| formula | theory | remark | electron tunneling barrier [eV] |
|---|---|---|---|
| a-Ti0.8P0.2O2.1 deposited on GaAs | ML-r2SCAN with hybrid band edges | a learned potential made the glass; this method failed a lab check | 0.86 |
| a-Ge0.6Si0.4O2 deposited on Si | ML-r2SCAN with hybrid band edges | a learned potential made the glass; this method failed a lab check | 1.52 |
| a-DyO1.29N0.14 deposited on 3C-SiC | ML-r2SCAN with hybrid band edges | a learned potential made the glass; this method failed a lab check; 4f levels left out | 2.23 |
| a-B0.7P0.3O1.5 deposited on single-layer WS2 | ML-r2SCAN with hybrid band edges | a learned potential made the glass; this method failed a lab check | 3.21 |